Machine-learning estimates, not calculations

| Compound | Functional | Remark | Work of separation [J/m²] |
|---|---|---|---|
| Cmcm HfGe2(001) on Fm-3m TiC(100) | ML-predicted r2SCAN+rVV10 | - | 2.27 |
| orthorhombic GeSe (100)/rhombohedral Bi2Te3 (0001) junction | ML-predicted r2SCAN+rVV10 | - | 0.34 |
| Cmcm ScGe(111) on P63/mmc SrAgP(10-10) | ML-predicted r2SCAN+rVV10 | this method failed a lab check: work of separation | 1.01 |
| cubic SrTiO3 (110)/orthorhombic Sb2S3 (100) junction | ML-predicted r2SCAN+rVV10 | - | 0.54 |
| orthorhombic Ag2SO4 (011)/orthorhombic LaLuO3 (100) junction | ML-predicted r2SCAN+rVV10 | - | 1.46 |
| cubic Li (100)/orthorhombic SrCaSn (100) junction | ML-predicted r2SCAN+rVV10 | this method failed a lab check: work of separation | 0.91 |
| cubic LaPb3 (100)/cubic CsHgF3 (100) junction | ML-predicted r2SCAN+rVV10 | this method failed a lab check: work of separation | 2.98 |
| orthorhombic ScSi (111)/monoclinic HfS3 (001) junction | ML-predicted r2SCAN+rVV10 | this method failed a lab check: work of separation | 0.99 |